Note: every value here is a machine-learned estimate of the named method's result; none was calculated or measured. Some random noise has been added.

Entry for an overlayer of Ta(110) on Sr-ended SrHfO3(101) (orthorhombic perovskite structure) with Si at a coverage of 0.44 ML at the buried interface (remark: not checked against measurements): ML-r2SCAN interfacial work of separation (both surfaces relaxed, impurity retained by the one that binds it more strongly) = 1.2 J/m².
For a system consisting of one N atom in an interstitial position at the interface between C49-TiSi2 and Ge(111) (remark: an idealized interface), the ML-r2SCAN dopant segregation energy (positive if the dopant prefers the semiconductor interior to every interface site) is -2.8 eV.
System: a layer of Pb(111) on a substrate of B-ended ZrB2(0001) (aluminium diboride structure) with B at a coverage of 1.43 ML sandwiched between them (remark: not checked against measurements); functional: ML-r2SCAN; interfacial work of separation (both surfaces relaxed, impurity retained by the one that binds it more strongly): 0.9 J/m².
We consider the nearest-neighbour configuration of the H_S substitutional defect and an extra B atom on the monolayer in monolayer MoS2, for which the ML-HSE06 binding energy (drop in energy from two distant neutral defects to one neutral pair) is about 2.21 eV.
Question: For As on the Si sublattice at the interface between Ni5Ga3 (relaxed from COD 1523251) and Si(111) (remark: an idealized interface), what is the interface segregation energy (referenced to the dopant inside the semiconductor, negative if the best interface site attracts it) in ML-r2SCAN? Answer: -0.44 eV.
For a single Na atom replacing Ge with an interstitial Au atom as its nearest neighbour in Ge, we find the ML-HSE06 pair stabilization energy (energy saved by combining two neutral defects into a neutral complex) to be about 3.0 eV.
The defect binding energy (pair and separate parts all uncharged, positive means bound) obtained with ML-HSE06 for bixbyite In2O3 containing a single Ta interstitial and the Pd_i defect as nearest neighbours is about 1.8 eV.
The ML-HSE06 functional places the trapping energy (energy released when the neutral cluster binds one more neutral interstitial) for the vacancy-centred MgV cluster in Ge with an extra Mo atom between lattice sites attached at about 2.4 eV.
Q: What is the ML-r2SCAN energy of segregation (dopant at the optimal interface site minus dopant in the semiconductor) for a single Au interstitial at the junction of Ta2Co and Si(111) (remark: an idealized interface)? A: -2.80 eV.
Estimated interfacial work of separation for the Mo(110)/LaAlO3(10-10) (rhombohedral perovskite structure) stack with a sheet density of 1.4e15 B atoms per cm² between the layers (remark: not checked against measurements) (ML-r2SCAN): 1.25 J/m².
For Sb(0001) on KMgF3(110) (cubic perovskite structure) with O at an areal density of 3.8 nm^-2 trapped beneath the film (remark: this method failed a lab check: a work of adhesion's change between two substrates), the ML-r2SCAN+rVV10 interfacial work of separation (both surfaces relaxed, impurity retained by the one that binds it more strongly) is about 0.41 J/m2.
[ML-r2SCAN+rVV10] The relaxed separation work (lower of the values for leaving the impurity on the film or on the substrate) for Nb(110) in contact with ZrO2(101) (tetragonal zirconia structure) across an interface containing F at 1/4 monolayer coverage (remark: this method failed a lab check: a work of adhesion's change between two substrates) is 1.53 J/m².
Property: dopant segregation energy; system: an interface between Na and Si(110) containing a single Ge atom replacing Si (remark: an idealized interface); ML-r2SCAN value: about -0.2 eV.
With ML-HSE06, the neutral-state binding energy for a substitutional Ta atom adjacent to the Mn_i defect in germanium is 1.8 eV.
With ML-r2SCAN+rVV10, the interfacial work of separation for the interface between Ru(0001) and B-ended aluminium diboride-type HfB2(0001) containing an amount of Cl equivalent to 0.44 ML (remark: this method has passed no lab check, and failed one on pairs that react) is about 0.78 J/m2.
The ML-r2SCAN data give the minimum segregation energy (interface minus semiconductor interior, at the most favourable site) for Ga at a site normally held by Ge at the interface that Ge(110) forms with Rh (remark: an idealized interface) as -0.2 eV.
